Surrogate-model predictions

Si (space group Fd-3m), B_i(+3), diamond-cubic by estimated r2SCAN -> diffusion barrier 0.6 eV
BN (space group F-43m), Be migration by the vacancy mechanism, zinc-blende, on B's site, paired with a vacancy of B, charge -4 by estimated HSE06 -> hopping barrier for long-range diffusion 2.95 eV
beta-Ga2O3 (space group C2/m), Mg_Ga-Re_Ga complex by surrogate HSE06 (remark: shallow levels aren't counted) -> position of the +3/+2 level above the VBM 1.2 eV
C, interstitial Ru atoms with charge +1, diamond-cubic by ML-estimated HSE06 -> migration barrier 2.84 eV